Neither calculated nor measured, every value below is a machine-learned model's estimate of what the named method would find. Some random noise has been added.

System: the Rh (111)/LaPO4 (010) interface with Mg at a dose of 5.8e14 cm^-2 (remark: this method failed a lab check: a work of adhesion's change between two substrates); functional: ML-predicted r2SCAN+rVV10; work of separation (relaxed separated slabs minus the joined interface, per unit area, with the impurity on its preferred side): 1.46 J/m².
When N on Si's site next to Na on Si's site in diamond cubic Si (Fd-3m) is treated with ML-predicted HSE06 hybrid DFT, the binding energy E_b for neutral pair from neutral constituents (positive means attraction) is 3.06 eV.
We consider As on Ge's site next to interstitial Pt in diamond-cubic Ge (Fd-3m), for which the ML-predicted HSE06 hybrid DFT binding energy of the complex (positive means attraction) for neutral pair from neutral constituents is 0.4 eV.
Method: ML-predicted HSE06 hybrid DFT; property: cluster binding energy (isolated neutral vacancy and dopants minus the neutral cluster); structure: a monovacancy with one Sb and two Be substituted in its first shell in Ge; value: 3.1 eV.
System: Mo (110) deposited over 0.82 ML of Al on KCl (001) (remark: this method failed a lab check: a work of adhesion's change between two substrates); functional: ML-predicted r2SCAN+rVV10; interfacial work of separation (both surfaces relaxed, impurity retained by the one that binds it more strongly): about 0.5 J/m².
Note that the ML-predicted r2SCAN meta-GGA bulk-to-interface transfer energy (dopant energy at the best interface site minus that in the semiconductor) for the YGe/SiGe (001) interface with a substitutional Bi atom (remark: an idealized interface) is about -1.4 eV.
Question: For a defect pair of an Au interstitial and a Ru interstitial in diamond cubic Si, what is the binding energy (positive if they attract) (between neutral defects) in ML-predicted HSE06 hybrid DFT? Answer: 0.9 eV.
With ML-predicted HSE06 hybrid DFT, the association energy (neutral defects, positive means attraction) for the Ti–Br complex (Ti_Si–Br_C) in 4H-silicon carbide is 1.4 eV.
If ML-predicted r2SCAN+rVV10 is used for a layer of Au (001) on a substrate of IrO2 (110) with S at a dose of 1.3e15 cm^-2 sandwiched between them (remark: this method has passed no lab check, and failed one on pairs that react), the resulting separation energy per unit area (after relaxation, impurity kept on the side that minimizes the energy) is about 1.0 J/m².
Entry for the Ru interstitial held at the Ga3V complex in α-Ge: ML-predicted HSE06 hybrid DFT trapping energy (energy released when the neutral cluster binds one more neutral interstitial) = 2.99 eV.
In ML-predicted r2SCAN meta-GGA, the interfacial dopant segregation energy associated with O at an interstitial site at the interface of OsO2 on SiGe (001) (remark: an idealized interface) is -0.94 eV.
